| Formula | Space group | Case | Functional | Cutoff frequency for 90% of the phonon heat transport [cm^-1] |
|---|---|---|---|---|
| Zr3SnGeSb2O13 | P-1, no. 2 | T = 300 K | ML-r2SCAN | 245 |
| Lu3In2Po3I2Br5 | P2221 | at 300 K | ML-r2SCAN+rVV10 | 78 |
| Ag2As4O11 | Cc, no. 9 | T = 300 K | ML-r2SCAN | 344 |
| SrZr3O4F6 | Fm-3m | at 300 K | ML-r2SCAN | 239 |
| Ca3B24H42Pt3Pb2 | P-1, no. 2 | T = 300 K | ML-r2SCAN+rVV10 | 98 |
| ordered Ga0.5Al0.5SiAs | Pmn21, no. 31 | T = 300 K | ML-r2SCAN+rVV10 | 134 |
| Mo2O3(PO4)2 | Pnma, no. 62 | T = 300 K | ML-r2SCAN | 299 |
| K2ZrN2 | C2/m | at 300 K | ML-r2SCAN | 342 |
| Sr2MnSi2O7 | P-421m, no. 113 | T = 300 K | ML-r2SCAN+U | 200 |
| ZrNbO4 | C2/m, no. 12 | T = 300 K | ML-r2SCAN+U | 240 |
| SrNi(SeO4)2 | R-3, no. 148 | T = 300 K | ML-r2SCAN+U | 213 |
| PaCCl | R-3m, no. 166 | T = 300 K | ML-r2SCAN+rVV10 | 138 |
| TiP2O7 | I4/mmm, no. 139 | T = 300 K | ML-r2SCAN+U | 302 |
| AgScSnS4 | Imma, no. 74 | T = 300 K | ML-r2SCAN | 138 |
| CuGe(BO3)2 | R-3 | at 300 K | ML-r2SCAN+U | 264 |
| MgCoO2 | R-3m, no. 166 | T = 300 K | ML-r2SCAN+U | 322 |
| MgGe2O5 | P-1 | at 300 K | ML-r2SCAN | 229 |
| Mg4SnSi | R-3m | at 300 K | ML-r2SCAN | 173 |
| NbHSeS | R3m, no. 160 | T = 300 K | ML-r2SCAN+rVV10 | 133 |
| Au2O(SO3)2 | Pba2, no. 32 | T = 300 K | ML-r2SCAN+rVV10 | 178 |
| Nd2HfAl2Se5S3 | P4mm, no. 99 | T = 300 K | ML-r2SCAN | 142 |
| Ba2Y6WO14 | P1, no. 1 | T = 300 K | ML-r2SCAN | 126 |
| Na5In2SbO8 | Cm | at 300 K | ML-r2SCAN | 195 |
| LaPaS4 | C2/m, no. 12 | T = 300 K | ML-r2SCAN+rVV10 | 112 |